Machine-learning estimates, not calculations

I-42d ZnGeP2(100) on P-4m2 Ga2AsP(001) [zincblende (100)]
functional: surrogate r2SCAN+rVV10
work of separation (WoS): 2.66 J m-2

NaInSe2(10-14)/Ge(110) stack
functional: surrogate r2SCAN+rVV10
work of separation (WoS): 0.73 J m-2

Fm-3m Pt(111) on C2/m CoGe(100)
functional: surrogate r2SCAN+rVV10
work of separation (WoS): 3.71 J m-2

Na(110) bonded to Co2Si-type Ni2Si(210)
functional: surrogate r2SCAN+rVV10
remark: this method has passed no lab check, and failed one on pairs that react
interfacial cleavage energy: 1.54 J m-2

Cmcm HfTe5(010) on Fm-3m Rh(111)
functional: surrogate r2SCAN+rVV10
work of separation (WoS): 1.33 J m-2

Fm-3m ErSb(100) on P63/mmc LaSeF(0001)
functional: surrogate r2SCAN+rVV10
remark: this method failed a lab check: work of separation
work of separation (WoS): 0.94 J m-2

Im-3m W(100) on Pm-3m LaPb3(100)
functional: surrogate r2SCAN+rVV10
work of separation (WoS): 2.8 J m-2

YSi(001)/LuMg(100) stack
functional: surrogate r2SCAN+rVV10
work of separation (WoS): 2.06 J m-2

Fm-3m Co2MnSi(111) on P-421m BaS3(101)
functional: surrogate r2SCAN+rVV10
remark: this method failed a lab check: work of separation
work of separation (WoS): 2.32 J m-2

ZrAl3(001)/Pd(111) stack
functional: surrogate r2SCAN+rVV10
work of separation (WoS): 4.82 J m-2

Bi2GeTe4(0001)/LaGaO3(110) stack
functional: surrogate r2SCAN+rVV10
work of separation (WoS): 0.26 J m-2

Mo3Ge(111)/SmSI(0001) stack
functional: surrogate r2SCAN+rVV10
remark: this method failed a lab check: work of separation
work of separation (WoS): 0.82 J m-2

Tm(10-11)/ZrB2(0001) stack
functional: surrogate r2SCAN+rVV10
work of separation (WoS): 4.55 J m-2

TmTl(100)/CsPbF3(100) stack
functional: surrogate r2SCAN+rVV10
remark: this method failed a lab check: work of separation
work of separation (WoS): 2.23 J m-2

Ti2GaC(0001)/CuGaS2(101) stack
functional: surrogate r2SCAN+rVV10
remark: this method failed a lab check: work of separation
work of separation (WoS): 3.27 J m-2

TaNi2(112)/ThIr5(0001) stack
functional: surrogate r2SCAN+rVV10
work of separation (WoS): 6.22 J m-2

ZrTe3(001)/TmTl(110) stack
functional: surrogate r2SCAN+rVV10
work of separation (WoS): 1.38 J m-2

HoS(100)/YH2(111) stack
functional: surrogate r2SCAN+rVV10
work of separation (WoS): 0.94 J m-2

P63/mmc CrSb(10-10) on Pm-3m NbO(100)
functional: surrogate r2SCAN+rVV10
work of separation (WoS): 2.52 J m-2

Ir(111)/CaHBr(001) stack
functional: surrogate r2SCAN+rVV10
remark: this method failed a lab check: work of separation
work of separation (WoS): 0.36 J m-2

Na(111)/Ta(111) stack
functional: surrogate r2SCAN+rVV10
work of separation (WoS): 1.37 J m-2

P21/c Pt5Se4(001) on Pm-3m TmIn3(100)
functional: surrogate r2SCAN+rVV10
work of separation (WoS): 2.05 J m-2

YMg(111)/hexagonal MoTe2(0001) stack
functional: surrogate r2SCAN+rVV10
remark: this method failed a lab check: work of separation
work of separation (WoS): 1.11 J m-2

Cr3C(010)/Cd(0001) stack
functional: surrogate r2SCAN+rVV10
work of separation (WoS): 2.85 J m-2